Estimates, from a fitted model

# ML-estimated volume per atom [Å³]; ML-estimated enthalpy of formation [eV/atom]
SmP3H5BrO10: 12.61, -2.1
Pr3Si2O8Cl: 14.32, -3.5
BeCu1.96Ag0.04GeTe4: 25.1, -0.22
Cs8Cu5O10: 22.2, -1.2
Ag2H5C5SOF2: 11.82, -0.40
K6I4O: 37.0, -1.6
H4C4SN4O6: 10.70, -0.32
BeN2: 7.96, -0.39
Ba2Cu2ClF7: 15.76, -2.9
CsBrCl2: 34.7, -1.3
PrRuAu4: 18.81, -0.34
CsSrP3O9 (Pnma): 16.06, -2.7
SbAl2: 22.3, -0.06
NiPt0.8Au0.2: 13.28, -0.08
Cu5GaTe4 (Pbca, No. 61): 22.2, -0.20
EuCd4Cu3W2O14: 12.34, -1.8
SrHf(AsO4)2 (C2/m, No. 12): 14.56, -2.5
In5O5Cl: 16.52, -1.6
MoAsOF9: 14.95, -2.3
Li4OsTaO6: 9.24, -2.3
GdAgW2O8: 13.15, -2.4
Ba2Nd2MgTe2O12: 13.83, -2.7
BaDy2PtO5: 14.04, -3.0
KEu2BiI6O13: 18.45, -1.4
Hg6As4PbBr6: 28.2, -0.43
CaP2MoO8: 12.45, -2.6
NaMg2Al3P4H18O26 (P2/c, No. 13): 9.01, -2.0
K2CoH6O10: 11.34, -0.9
Cs2PdI2F4 (I4/mmm, No. 139): 26.9, -1.9
Sc10SiAs3: 20.7, -0.9
BaHg3S3I4O4: 27.2, -1.0
DyCoIn (P-62m, No. 189): 20.2, -0.39